A fitted model's guesses for known or invented materials (not simulated directly):

ML-r²SCAN+rVV10 with HSE06 band edges run on tetragonal ThOTe(001) contacted by tetragonal YSi₂(001) (remark: this method failed a lab check) finished: n-type barrier height = -0.14 eV
ML-r²SCAN+rVV10 with HSE06 band edges run on Fd-3m TiW(100) [bcc (100)] on I-42d ZnSnP2(110) (remark: this method failed a lab check) finished: n-type barrier height = 0.95 eV
ML-r²SCAN+rVV10 with HSE06 band edges run on tetragonal Pb₂ZrTiO₆(110) [perovskite (100)] contacted by trigonal Ta₂C(0001) (remark: this method failed a lab check) finished: n-type barrier height = 0.42 eV
ML-r²SCAN+rVV10 with HSE06 band edges run on monoclinic SrGa₄O₇(110) contacted by CrB-type TaB(010) (remark: this method failed a lab check) finished: n-type barrier height = 0.29 eV
ML-r²SCAN+rVV10 with HSE06 band edges run on orthorhombic GeSe(100) contacted by hexagonal Pr(0001) (remark: this method failed a lab check; 4f levels left out) finished: n-type barrier height = 0.30 eV
ML-r²SCAN+rVV10 with HSE06 band edges run on Fd-3m LaPt2(100) on Pmmm KAuO2(011) (remark: this method failed a lab check) finished: n-type barrier height = 0.85 eV
ML-r²SCAN+rVV10 with HSE06 band edges run on monoclinic GaTe(20-1) contacted by hexagonal NbN(10-10) (remark: this method failed a lab check) finished: n-type barrier height = 1.71 eV
ML-r²SCAN+rVV10 with HSE06 band edges run on cubic Si(110) contacted by orthorhombic Ru₄Si₃(001) (remark: this method failed a lab check) finished: n-type barrier height = 0.62 eV
ML-r²SCAN+rVV10 with HSE06 band edges run on tetragonal CuGaTe₂(110) contacted by tetragonal Ba₂Nb₅O₉(001) (remark: this method failed a lab check) finished: n-type barrier height = 0.60 eV
ML-r²SCAN+rVV10 with HSE06 band edges run on tetragonal SnO₂(101) contacted by α2-Ti₃Al(0001), coincidence cell 3 (remark: this method failed a lab check) finished: n-type barrier height = -0.34 eV
ML-r²SCAN+rVV10 with HSE06 band edges run on cubic SnTe(111) contacted by fcc Al(111) (remark: this method failed a lab check) finished: n-type barrier height = 0.30 eV
ML-r²SCAN+rVV10 with HSE06 band edges run on corundum-type Mg₄Nb₂O₉(0001) contacted by η′-Cu₆Sn₅(001) (remark: this method failed a lab check) finished: n-type barrier height = 1.72 eV